Surrogate-model predictions

4H-SiC in P63mc, F occupying one C site and a single Mg atom replacing Si side by side
functional: ML-HSE06
remark: shallow levels aren't counted
0/-1 ionization level above the VBM: 1.88 eV

wurtzite AlN in P63mc, Sn at a site normally held by Al paired with a single Lu atom replacing Al at nearest-neighbour distance
functional: surrogate HSE06
remark: shallow levels aren't counted
+1/-1 level, VBM-referenced: 4.34 eV

alpha-Al2O3, nearest-neighbour pair of the Se_O substitutional defect and the In_Al substitutional defect
functional: surrogate HSE06
remark: shallow levels aren't counted
thermodynamic charge transition level (+3/+2) from the valence band: 0.5 eV

zinc-blende InP in F-43m, S on P's site next to interstitial vanadium (V, which isn't a vacancy)
functional: surrogate DFT-HSE06
remark: shallow levels aren't counted
(2+/+) charge transition level above the VBM: 0.86 eV